PtGaSe3 [No. 164] by ML-DFT-r2SCAN => distance to the next valence band 0.337 eV
Na4SrBSCl7 [No. 63] by ML-DFT-r2SCAN => distance to the next valence band 0.000 eV
Na2Te4O11 [No. 2] by ML-DFT-r2SCAN => distance to the next valence band 0.116 eV
K4ZnO3 [No. 9] by ML-DFT-r2SCAN => distance to the next valence band 0.005 eV
Ge17H18HgO [No. 1] by ML-r2SCAN+rVV10 => distance to the next valence band 0.122 eV
Ba8AuBi5 [No. 82] by ML-r2SCAN+rVV10 => distance to the next valence band 0.000 eV
Ag2SrGeS4 [No. 121] by ML-DFT-r2SCAN => distance to the next valence band 1.432 eV
As3CN4Cl3F10 [No. 36] by ML-r2SCAN+rVV10 => distance to the next valence band 0.001 eV
Rb4Hf12Al3InO32 [No. 2] by ML-DFT-r2SCAN => distance to the next valence band 0.009 eV
KNa2MgCl5 [Immm] by ML-DFT-r2SCAN => distance to the next valence band 0.021 eV
Cs2Te2 [No. 194] by ML-r2SCAN+rVV10 => distance to the next valence band 0.004 eV
Ag9InS6 [No. 1] by ML-DFT-r2SCAN => distance to the next valence band 0.026 eV
TlCaSCl [No. 160] by ML-r2SCAN+rVV10 => distance to the next valence band 0.786 eV
C12H19NO7 [No. 4] by ML-r2SCAN+rVV10 => distance to the next valence band 0.002 eV
NbO(PO4) [No. 92] by ML-DFT-r2SCAN => distance to the next valence band 0.003 eV
Sm10S19 [No. 86] by ML-DFT-r2SCAN => distance to the next valence band 0.000 eV
K3AcNb2O8 [No. 164] by ML-DFT-r2SCAN => distance to the next valence band 0.002 eV
SrYCuSe3 [No. 62] by ML-r2SCAN+rVV10 => distance to the next valence band 0.003 eV
Lu3Sc13O24 [No. 1] by ML-DFT-r2SCAN => distance to the next valence band 0.002 eV
Mg2TiMn2Tc3O12 [No. 15] by ML-DFT-r2SCAN => distance to the next valence band 0.005 eV
Ba2ZnO2Cl2 [No. 139] by ML-DFT-r2SCAN => distance to the next valence band 0.987 eV
Ba2SnSb2 [No. 36] by ML-DFT-r2SCAN => distance to the next valence band 0.319 eV
BaSr2ZnS4 [Cmcm] by ML-DFT-r2SCAN => distance to the next valence band 0.006 eV
C5H4O2Cl2 [No. 4] by ML-r2SCAN+rVV10 => distance to the next valence band 0.003 eV